Calculated results with some random noise added

diamond-cubic Si, Ti diffusing interstitially, q = +1, unpaired electrons: 3 / approximate r2SCAN / E_mig for 3D diffusion 1.76 eV
rutile GeO2, vanadium diffusing interstitially, q = +2, unpaired electrons: 3 / approximate HSE06 / [0 0 1] migration barrier 1.1 eV
θ-Al2O3, P diffusing interstitially, q = -1 / approximate r2SCAN (remark: The lowest form's or the saddle's largest moves, in the smaller cell and then in HSE06, add up to over 0.8 Å, so HSE06's value is less sure) / [0 1 0] migration barrier 0.84 eV
bixbyite In2O3, vacancy-assisted diffusion of substitutional Y on In sites, q = -3 / approximate r2SCAN / E_mig for 3D diffusion 2.57 eV
hexagonal BN, La diffusing interstitially, q = +3 / approximate r2SCAN / migration barrier within the (0 0 1) plane 0.11 eV
wurtzite ZnO, In diffusing interstitially, q = +3 / approximate r2SCAN (remark: r2SCAN's barrier changed by +0.34 eV from the smaller supercell to the larger, so it may not be converged in the cell's size) / migration barrier within the (0 0 1) plane 0.9 eV
hcp Ti, vacancy-assisted diffusion of substitutional Au on Ti sites / approximate r2SCAN / migration barrier within the (0 0 1) plane 0.75 eV
garnet Y3Al5O12, vacancy-assisted diffusion of substitutional N on O sites, q = +1 / approximate r2SCAN / E_mig for 3D diffusion 1.29 eV
4H-SiC, Mg diffusing interstitially, q = +2 / approximate r2SCAN / migration barrier within the (0 0 1) plane 2.55 eV
zircon-type HfSiO4, Ta diffusing interstitially, q = +5 / approximate r2SCAN / [0 0 1] migration barrier 1.31 eV
zinc-blende ZnS, vacancy-assisted diffusion of substitutional Ni on Zn sites, q = -2, unpaired electrons: 2 / approximate r2SCAN / E_mig for 3D diffusion 1.45 eV
diamond-cubic Ge, vacancy-assisted diffusion of substitutional N on Ge sites, q = -1 / approximate r2SCAN (remark: At the lowest form or the saddle a carrier is only weakly bound, and spreads over much of the supercell) / E_mig for 3D diffusion 2.75 eV
α-quartz SiO2, Cr diffusing interstitially, q = +2, unpaired electrons: 4 / approximate r2SCAN / [0 0 1] migration barrier 0.17 eV
MgO (Fm-3m), C migration by the vacancy mechanism, rock-salt, on O's site, paired with a vacancy of O, charge -2 / approximate r2SCAN / E_mig for 3D diffusion 4.63 eV
bulk 2H-MoS2, Li diffusing interstitially, q = +1 / approximate HSE06 / migration barrier within the (0 0 1) plane 0.38 eV
ordered ferroelectric HfZrO4, Na diffusing interstitially, q = +1 / approximate HSE06 / [1 0 0] migration barrier 2.13 eV
bixbyite Sc2O3, Sn diffusing interstitially, q = +4 / approximate r2SCAN / E_mig for 3D diffusion 2.22 eV
bixbyite Y2O3, Ga diffusing interstitially, q = +3 / approximate r2SCAN / E_mig for 3D diffusion 1.29 eV
wurtzite AlN, Sb diffusing interstitially, q = -1 / approximate r2SCAN (remark: r2SCAN's barrier changed by +0.52 eV from the smaller supercell to the larger, so it may not be converged in the cell's size) / migration barrier within the (0 0 1) plane 2.61 eV
zinc-blende ZnSe, vacancy-assisted diffusion of substitutional N on Se sites, q = -1 / approximate HSE06 / E_mig for 3D diffusion 3.47 eV
diamond-cubic C, Cu diffusing interstitially, q = +1 / approximate r2SCAN (remark: The lowest form's or the saddle's largest moves, in the smaller cell and then in HSE06, add up to over 0.8 Å, so HSE06's value is less sure) / E_mig for 3D diffusion 0.08 eV
zinc-blende CdTe, vacancy-assisted diffusion of substitutional P on Te sites, q = +1 / approximate HSE06 / E_mig for 3D diffusion 1.62 eV
SnO2 (P42/mnm), H migration by the interstitial mechanism, rutile, charge +1 / approximate r2SCAN / [0 0 1] migration barrier 1.15 eV
ordered zinc-blende SiGe, Ga diffusing interstitially, q = +1 / approximate HSE06 / E_mig for 3D diffusion 1.36 eV